Surrogate-model predictions

Pt(111) on Sb2O3(100) (valentinite structure) | ML-predicted r2SCAN+rVV10 (remark: this method failed a lab check: a work of adhesion's change between two substrates) | work of separation (WoS) 0.9 J/m²